# Learned estimates of DFT results for known or invented materials (not simulated directly)

Calculations on Zn0.5625Cd0.4375Se/Zn0.5625Cd0.3125Mg0.125Se on Zn0.0625Cd0.5625Mg0.375Se(001) with ML-HSE06 + SOC (remark: this method failed a lab check) yield a hole barrier from the first layer into the second of 0.07 eV.
With ML-r²SCAN+rVV10, we obtain for amorphous Ta61P33Al6 oxide (remark: a learned potential made the glass) a density of 5.53 g/cm³.
With ML-r2SCAN meta-GGA, we obtain for the (02-21) face of Ba3In2 (R-3) a surface energy of 0.45 J/m².
Calculations on Ag9Cu3V4O16 (P1) with ML-r²SCAN+rVV10 yield a shear modulus of 15.8 GPa.
With ML-r2SCAN meta-GGA, we obtain for K2SrPaS4 (P2/m) (remark: without LO-TO splitting) a highest zone-center phonon of 283 cm⁻¹.
Calculations on LiSbS2 (C2/c) (at a temperature of 300 K) with ML-r2SCAN meta-GGA yield an isotopically pure lattice thermal conductivity of 1.19 W/(m K).
Calculations on Ca2Fe(PO4)2 (C2/m) with ML-HSE06 hybrid DFT yield an estimated band gap of 4.09 eV.
With ML-r2SCAN meta-GGA, we obtain for Fe45B28Co27 metallic glass (remark: a learned potential made the glass) a formation energy of -0.02 eV/atom.
Calculations on a neutral vacancy on the selenium sublattice in Cs2Pd3Se4 (Fmmm) (Se-rich limit) with ML-r2SCAN meta-GGA yield a formation energy of 2.33 eV.
Calculations on a-Te56Se26Ge18 with ML-r²SCAN with HSE06's shift (remark: a learned potential made the glass; this method failed a lab check) yield an estimated Tauc gap of 0.81 eV.
Calculations on monolayer Bi2Te3 on Zn(0001) with ML-r²SCAN+rVV10 with HSE06 band edges (remark: this method failed a lab check) yield an electron barrier of -0.67 eV.
With ML-r²SCAN+rVV10 with HSE06 band edges, we obtain for a Cr(110)/orthorhombic perovskite-structured LaGaO3(100) stack an electron barrier of 1.34 eV.
Calculations on a cubic Fe3O4(100) contact to anti-K2NiF4-type Ca4P2O(001) with ML-r²SCAN+rVV10 with HSE06 band edges (remark: this method failed a lab check) yield an electron barrier of 1.03 eV.
Calculations on the cubic CaTe(100)/monoclinic BiVO4(11-1) heterojunction with ML-r²SCAN+rVV10 with HSE06 band edges yield a valence offset (film less substrate) of 2.55 eV.
With ML-r²SCAN+rVV10, we obtain for amorphous Ga50In32Zn11Sn7 oxide (remark: a learned potential made the glass) a formation energy of -1.87 eV/atom.
With ML-r²SCAN+rVV10, we obtain for the (201) face of BaTiP (P2_13) a work function of 2.55 eV.
With ML-r2SCAN meta-GGA, we obtain for ordered Cs0.5K0.5SrCa4Al3SiN8 (P2/m) a shear modulus of 66 GPa.
With ML-r²SCAN+rVV10, we obtain for amorphous Ge33As17Te37S13 (remark: a learned potential made the glass) a formation energy of 0.02 eV/atom.
With ML-r²SCAN+rVV10, we obtain for amorphous Hf68Y20Zr12 oxide (remark: a learned potential made the glass) a Young's modulus of 142 GPa.
With ML-r2SCAN meta-GGA, we obtain for La2Cu3In (Fmmm) a plasma frequency of 3.42 eV.
With ML-r2SCAN meta-GGA, we obtain for Tl2Ag2NpS4 (C2/m) a static dielectric constant of 23.6.
Calculations on Ta5B6 on GaSb(110) with ML-r2SCAN meta-GGA yield an interface energy of 1.60 J/m².
Calculations on amorphous Si89Zr11 oxynitride with 39% N with ML-r²SCAN+rVV10 (remark: a learned potential made the glass) yield a formation energy of -2.19 eV/atom.
Calculations on the (010) surface of Mg7As4Se13 (P-1) with ML-r2SCAN meta-GGA yield a surface energy of 0.32 J/m².
With ML-r²SCAN+rVV10, we obtain for a Cu(001)/rock salt-structured BaO(001) stack (remark: this method failed a lab check) a work of separation of 0.86 J/m².
Calculations on Ti2V5Mo2Cd5 (P4/mmm) with ML-r2SCAN meta-GGA yield an estimated band gap of 0.00 eV.
Calculations on Re dissolved in Ni at 500 K with ML-r2SCAN meta-GGA yield a free energy of segregation to grain boundaries of -0.15 eV.
Calculations on ZnGa2Te2Po2 (C2) with ML-r²SCAN and r²SCAN+rVV10 yield a static dielectric constant of 13.7.
Calculations on a-LaO0.47N0.68 with ML-r²SCAN+rVV10 (remark: a learned potential made the glass) yield a density of 6.04 g/cm³.
With ML-r2SCAN meta-GGA, we obtain for Ag8S (I4/mmm) a plasma frequency of 4.46 eV.
With ML-r²SCAN+U, we obtain for Rb2MoNF5 (I4mm) an electron effective mass of 11.4 electron masses.
Calculations on a-SiO2-HfO2-Al2O3 (29 mol% HfO2 and 3.6 mol% Al2O3, balance SiO2) with ML-r²SCAN with HSE06's shift (remark: a learned potential made the glass; this method failed a lab check) yield an estimated Tauc gap of 6.25 eV.